Surrogate-model predictions

{"formula": "CdF2(111) covered by CrGeTe3(0001)", "xc": "ML-r²SCAN+rVV10", "W_sep [J m-2]": 0.5}
{"formula": "LaRh2(110) covered by Nb3Sn(110)", "xc": "ML-r²SCAN+rVV10", "W_sep [J m-2]": 5.3}
{"formula": "CsAgO(101) covered by Cu(100)", "xc": "ML-r²SCAN+rVV10", "remark": "this method failed a lab check: work of separation", "W_sep [J m-2]": 0.5}
{"formula": "Cmcm ScSi(010) on Fm-3m LiBr(100)", "xc": "ML-r²SCAN+rVV10", "remark": "this method failed a lab check: work of separation", "W_sep [J m-2]": 0.5}